Estimated by a model fitted to DFT

ML-predicted r2SCAN+rVV10 run on Ti3SiC2(0001) [P63/mmc] on top of LaRu2(110) [Fd-3m] finished: work of separation = 4.95 J/m^2
ML-predicted r2SCAN+rVV10 run on BaMoO4(001) [I41/a] on top of AgAuF4(100) [I4/mcm] finished: work of separation = 0.51 J/m^2
ML-predicted r2SCAN+rVV10 run on TaRu(111) [P4/mmm] on top of CaHCl(001) [P4/nmm] (remark: this method failed a lab check: work of separation) finished: work of separation = 0.68 J/m^2
ML-predicted r2SCAN+rVV10 run on Ag(111) [Fm-3m] on top of V2C(110) [Pbcn] finished: work of separation = 2.91 J/m^2
ML-predicted r2SCAN+rVV10 run on Cmcm Ta3N5(001) on F-43m ScNiBi(110) finished: work of separation = 1.85 J/m^2
ML-predicted r2SCAN+rVV10 run on LuN(100) [Fm-3m] on top of BP(110) [F-43m] finished: work of separation = 0.93 J/m^2
ML-predicted r2SCAN+rVV10 run on Pb3O4(100) [Pbam] on top of InSe(0001) [P-6m2] finished: work of separation = 0.25 J/m^2
ML-predicted r2SCAN+rVV10 run on K2PdCl6(110) [Fm-3m] on top of Bi2In4S9(001) [P21/m] finished: work of separation = 0.28 J/m^2
ML-predicted r2SCAN+rVV10 run on FeRh(111) [Pm-3m] on top of PbSe(100) [Fm-3m] (remark: this method failed a lab check: work of separation) finished: work of separation = 1.63 J/m^2
ML-predicted r2SCAN+rVV10 run on Nb6C5(021) [C2/m] on top of HfW2(111) [Fd-3m] finished: work of separation = 4.76 J/m^2
ML-predicted r2SCAN+rVV10 run on YAg(111) [Pm-3m] on top of LaGa2(0001) [P6/mmm] finished: work of separation = 2.49 J/m^2
ML-predicted r2SCAN+rVV10 run on Pbam Y4C5(110) on I4/mmm OsAl2(001) (remark: this method failed a lab check: work of separation) finished: work of separation = 2.22 J/m^2